Machine-learning estimates, not calculations

Within ML-predicted r²SCAN+rVV10, the cubic InAs (110)/pyrochlore Lu2Sn2O7 (110) interface is found to have a separation work of 0.74 J/m2.
Within ML-predicted r²SCAN+rVV10, Fm-3m Co2FeAl(110) on P21/m MoTe2(001) is found to have a separation work of 1.28 J/m2.
the CsCl-type LiTl (100)/hexagonal MoSe2 (0001) interface was studied in ML-predicted r²SCAN+rVV10 (remark: this method failed a lab check: work of separation), where its separation work equals 0.92 J/m2.
the cubic ScPt (110)/β-Mo2N (001) interface was studied in ML-predicted r²SCAN+rVV10, where its separation work equals 2.86 J/m2.
Within ML-predicted r²SCAN+rVV10, the cubic YH2 (111)/rhombohedral GeSb2Te4 (0001) interface (remark: this method failed a lab check: work of separation) is found to have a separation work of 1.02 J/m2.
Within ML-predicted r²SCAN+rVV10, the Cu (001)/β-NaFeO2-structured LiGaO2 (010) interface (remark: this method failed a lab check: a work of adhesion's change between two substrates) is found to have an ideal work of separation (W_sep) of 1.34 J/m2.
Pm-3n Nb3Sn(111) on Fm-3m NiSi2(111) was studied in ML-predicted r²SCAN+rVV10, where its separation work equals 3.43 J/m2.
the orthorhombic MoO3 (100)/rock-salt LiF (100) interface was studied in ML-predicted r²SCAN+rVV10, where its separation work equals 0.15 J/m2.
the cubic InAs (100)/cubic ZnFe2O4 (100) interface was studied in ML-predicted r²SCAN+rVV10, where its separation work equals 2.1 J/m2.
Within ML-predicted r²SCAN+rVV10, the L12 Ni3Si (100)/tetragonal Ca4Sb2O (001) interface (remark: this method failed a lab check: work of separation) is found to have a separation work of 2 J/m2.
the hexagonal Ru (10-11)/hexagonal Li3P (0001) interface was studied in ML-predicted r²SCAN+rVV10 (remark: this method failed a lab check: work of separation), where its separation work equals 1.98 J/m2.
Within ML-predicted r²SCAN+rVV10, Ir(111) on WO3(001) (monoclinic tungsten trioxide structure) (remark: this method failed a lab check: a work of adhesion's change between two substrates) is found to have an ideal work of separation (W_sep) of 0.71 J/m2.
P-3m1 Ba5Nb4O15(0001) on Fm-3m PbF2(111) was studied in ML-predicted r²SCAN+rVV10, where its separation work equals 0.44 J/m2.
Within ML-predicted r²SCAN+rVV10, the orthorhombic Cu2SnTe3 (101)/trigonal Sm2O2S (0001) interface (remark: this method failed a lab check: work of separation) is found to have a separation work of 0.47 J/m2.
Within ML-predicted r²SCAN+rVV10, the hexagonal Hf2S (0001)/cubic YIr2 (100) interface is found to have a separation work of 4.54 J/m2.
the cubic LaPd3 (110)/hexagonal ZnS (10-10) interface was studied in ML-predicted r²SCAN+rVV10 (remark: this method failed a lab check: work of separation), where its separation work equals 1.52 J/m2.
Within ML-predicted r²SCAN+rVV10, the cubic V3Sn (100)/tetragonal Co2B (110) interface is found to have a separation work of 4.96 J/m2.
Pbcn Mo2C(010) on Pm-3m MgAu(111) was studied in ML-predicted r²SCAN+rVV10, where its separation work equals 2.8 J/m2.
Within ML-predicted r²SCAN+rVV10, the L12 CuAu3 (110)/trigonal BaMg2As2 (0001) interface (remark: this method failed a lab check: work of separation) is found to have a separation work of 1.89 J/m2.
the orthorhombic Ni3B (001)/monoclinic Zn2V2O7 (111) interface was studied in ML-predicted r²SCAN+rVV10 (remark: this method failed a lab check: work of separation), where its separation work equals 1.79 J/m2.
the tetragonal Hf2Si (211)/rhombohedral Ti5Al2C3 (0001) interface was studied in ML-predicted r²SCAN+rVV10, where its separation work equals 4 J/m2.
Within ML-predicted r²SCAN+rVV10, the hexagonal BaAg5 (10-10)/orthorhombic SiSe2 (110) interface (remark: this method failed a lab check: work of separation) is found to have a separation work of 0.57 J/m2.
Within ML-predicted r²SCAN+rVV10, Pm-3m BaMoO3(100) on Amm2 BaTiO3(100) (remark: this method failed a lab check: work of separation) is found to have a separation work of 2.93 J/m2.
the monoclinic CuAl (001)/layered LiNbO2 (0001) interface was studied in ML-predicted r²SCAN+rVV10 (remark: this method failed a lab check: work of separation), where its separation work equals 0.97 J/m2.
Within ML-predicted r²SCAN+rVV10, the tetragonal PbTiO3 (100)/orthorhombic RuGa2 (010) interface is found to have a separation work of 1.22 J/m2.
Within ML-predicted r²SCAN+rVV10, Immm Ti3B4(001) on Cmcm ZrSi2(001) is found to have a separation work of 3.19 J/m2.
Within ML-predicted r²SCAN+rVV10, the tetragonal La2O2Te (103)/cubic CdS (110) interface is found to have a separation work of 0.68 J/m2.
Within ML-predicted r²SCAN+rVV10, the cubic YbHg (111)/B2 TbMg (100) interface is found to have a separation work of 2.1 J/m2.
the tetragonal CdSnAs2 (100)/tetragonal Cu2CdSiTe4 (001) interface was studied in ML-predicted r²SCAN+rVV10, where its separation work equals 0.55 J/m2.
the Pt3Sn (111)/Al2O3 (11−20) (corundum type) interface was studied in ML-predicted r²SCAN+rVV10 (remark: this method failed a lab check: a work of adhesion's change between two substrates), where its ideal work of separation (W_sep) equals 0.91 J/m2.
the cubic Cu3Au (111)/trigonal Ti3O (0001) interface was studied in ML-predicted r²SCAN+rVV10, where its separation work equals 4.06 J/m2.
the B27-TiB (101)/hexagonal BaAg5 (0001) interface was studied in ML-predicted r²SCAN+rVV10, where its separation work equals 2.65 J/m2.